# Predictions of a model fitted to DFT for materials that may not exist (not calculations)

| compound | space group | method | electronic permittivity |
|---|---|---|---|
| monoclinic Ac2 Au1 Rb3 S4 | P2_1/c | ML-HSE | 4.5 |
| monoclinic F1 Fe1 O1 | P2/m | ML-HSE | 4.0 |
| Na2BiScS4 | P2/m | ML-r²SCAN | 6.6 |
| monoclinic Mg2 S1 Se1 | Pc | ML-HSE | 4.0 |
| cubic Mn2 O7 Y2 | Fd-3m | ML-r2SCAN+U and HSE06 | 6.0 |
| trigonal Ba1 F6 Mg1 V1 | P312 | ML-HSE | 2.0 |
| orthorhombic B2 C2 Mg1 | Cmce | ML-r²SCAN | 8 |
| Ba2BeP2 | Ibam | ML-r2SCAN and r2SCAN+rVV10 | 8 |